Surrogate-model predictions for known or invented materials (not calculations)

[ML-r²SCAN+rVV10] Y2InSn3 in Cmmm: highest plasma frequency = 5.57 eV
[ML-r²SCAN] Au3ZnSi in R-3m: highest plasma frequency = 6.07 eV
[ML-r²SCAN] SrCa3Zn2 in P4mm: highest plasma frequency = 4.27 eV
[ML-r²SCAN] Y2Sn2In in P4/mbm: highest plasma frequency = 3.77 eV
[ML-r²SCAN] Pt2CrAl in P4/mmm: highest plasma frequency = 2.62 eV
[ML-r²SCAN] CeNiAl4 in Cmcm: highest plasma frequency = 3.53 eV
[ML-r²SCAN] Ca8Mg2ZnCo in Cmmm: highest plasma frequency = 2.68 eV
[ML-r²SCAN] YPd2Si2 in I4/mmm: highest plasma frequency = 6.56 eV